{"formula": "hexagonal YPt2Ge", "sg": "#180", "xc": "ML-r²SCAN", "resistivity at 300 K [μΩ cm]": 70}
{"formula": "tetragonal Fe2BiO2", "sg": "#139", "xc": "ML-PBEsol", "resistivity at 300 K [μΩ cm]": 27.3}
{"formula": "tetragonal LaIrAl3", "sg": "#107", "xc": "ML-r²SCAN", "resistivity at 300 K [μΩ cm]": 29.0}
{"formula": "orthorhombic HfTaC", "sg": "#74", "xc": "ML-r²SCAN", "resistivity at 300 K [μΩ cm]": 24.8}